Estimated by a model fitted to DFT

Crystal; Method; Remark; Work of separation [J/m²]
NiTe2 (0001) deposited on Ni3B (010); ML-predicted r2SCAN+rVV10; -; 2.8
SrNbO3 (101) deposited on FeSe2 (101); ML-predicted r2SCAN+rVV10; this method failed a lab check: work of separation; 1.4
Rb2Te (111) deposited on CaNb2O4 (010); ML-predicted r2SCAN+rVV10; -; 1
P63/mmc Hf2S(0001) on P-3m1 SrZn2P2(0001); ML-predicted r2SCAN+rVV10; this method failed a lab check: work of separation; 2.6
BaSe3 (101) deposited on Cs2O (0001); ML-predicted r2SCAN+rVV10; -; 0.3
P42/mnm TiO2(100) on I4/mmm Na4OI2(001); ML-predicted r2SCAN+rVV10; -; 0.4
Pd2Si (10-10) deposited on RuB2 (110); ML-predicted r2SCAN+rVV10; -; 3.3
Fm-3m HfC(100) on F-43m ScAuSn(100); ML-predicted r2SCAN+rVV10; this method failed a lab check: work of separation; 1.4
NbAu2 (11-20) deposited on Sr2Ru3O10 (10-1); ML-predicted r2SCAN+rVV10; -; 2.9
TiSi2 (001) (Cmcm) deposited on MgMoO4 (110); ML-predicted r2SCAN+rVV10; this method failed a lab check: work of separation; 0.6
MoN (10-10) deposited on RbGeI3 (110); ML-predicted r2SCAN+rVV10; this method failed a lab check: work of separation; 1
TiIr3 (111) deposited on Pd (111); ML-predicted r2SCAN+rVV10; -; 5